Output of a DFT surrogate for materials that may not exist.

Task: estimate the ML-DFT-r2SCAN result for Y3ScIr8 (space group R3m).
Answer: shear elastic modulus 88 GPa

Q: What does ML-HSE06+SOC give for Zn0.1875Cd0.0625Mg0.75Te/InSb on In0.625Ga0.375Sb(001) (remark: this method failed a lab check)?
A: The E<sub>c</sub>(InSb) - E<sub>c</sub>(Zn<sub>0.1875</sub>Cd<sub>0.0625</sub>Mg<sub>0.75</sub>Te) is -1.11 eV.

Task: estimate the ML-r2SCAN+rVV10 result for Sr10Si2HgSb4P2 (space group Pmn21).
Answer: electron effective mass m* 0.93 m0

Task: estimate the ML-DFT-PBEsol result for a (02-21)-oriented surface of rhombohedral CrAg<sub>4</sub>Si<sub>3</sub> (space group R32, no. 155).
Answer: surface energy σ 0.94 J/m2

Q: What does ML-DFT-r2SCAN give for tetragonal Li<sub>2</sub>YF<sub>5</sub> (space group I4<sub>1</sub>/amd, no. 141)?
A: The hole eff. mass is 5.4 m0.

Task: estimate the ML-DFT-r2SCAN result for orthorhombic ZnPt<sub>2</sub> (space group Pnma, no. 62) (remark: without LO-TO splitting).
Answer: top zone-centre optical mode 218 cm-1

Q: What does ML-r2SCAN+rVV10 with HSE06 band edges give for Nb(100)/monolayer MoS<sub>2</sub> (remark: this method failed a lab check)?
A: The n-SBH is 0.85 eV.

Task: estimate the ML-r2SCAN+rVV10 with HSE06 band edges result for a HoRh(110) [Pm-3m] contact to InGaP<sub>2</sub>(100) [P-4m2] [zincblende (110)] (remark: this method failed a lab check; 4f levels left out).
Answer: n-SBH 0.67 eV

Q: What does ML-DFT-r2SCAN give for AsSe(PSe4) (space group Cc)?
A: The r2SCAN electronic dielectric constant is 6.74.

Task: estimate the ML-DFT-r2SCAN result for amorphous SiO2/HfO2 with an oxide layer of 50% Ca and 50% Nd (remark: a learned potential made the glass; this method failed a lab check; the HfO2 is largely crystalline).
Answer: threshold voltage shift -0.762 V

Q: What does ML-DFT-r2SCAN give for the (111) surface of CaGaTaO5 (space group P-4m2) (from the bulk band edges)?
A: The ionisation energy is 6.95 eV.

Task: estimate the ML-r2SCAN+rVV10 result for glassy Si<sub>0.7</sub>Zr<sub>0.3</sub>O<sub>1.33</sub>N<sub>0.44</sub> (remark: a learned potential made the glass).
Answer: material density 3.40 g/cm³

Task: estimate the ML-DFT-r2SCAN result for glassy Hf<sub>0.63</sub>Ta<sub>0.37</sub>O<sub>1.41</sub>N<sub>0.52</sub> (remark: a learned potential made the glass).
Answer: dielectric constant κ (static) 23.0

Q: What does ML-DFT-r2SCAN give for glassy Fe<sub>29</sub>Hf<sub>12</sub>B<sub>40</sub>P<sub>19</sub> (at.%) (remark: a learned potential made the glass)?
A: The formation energy relative to the pure elements is -0.20 eV per atom.

Task: estimate the ML-r2SCAN+rVV10 result for TiAlN<sub>2</sub>(001) [P4/mmm] [rock salt (100)] on Cs<sub>2</sub>HgO<sub>2</sub>(001) [I4/mmm] (remark: this method failed a lab check).
Answer: W<sub>sep</sub> 0.81 J/m2

Task: estimate the ML-DFT-r2SCAN result for monoclinic ScZr<sub>2</sub>La<sub>2</sub>SbO<sub>11</sub> (space group C2, no. 5).
Answer: r2SCAN electronic dielectric constant 4.16